Within ML-DFT-r2SCAN, InKGe$_2$O$_6$ [C2/c, monoclinic] is found to have a hole mass of 4.8 m_e. Within ML-DFT-r2SCAN, KNa2Sb3F18 [P4/ncc] is found to have a hole mass of 19.5 m_e. Within ML-DFT-r2SCAN, GeCa2 [P-4m2] is found to have a hole mass of 1.52 m_e. YBO$_3$ [Pnma, orthorhombic] was studied in ML-DFT-r2SCAN, where its hole mass equals 2.04 m_e.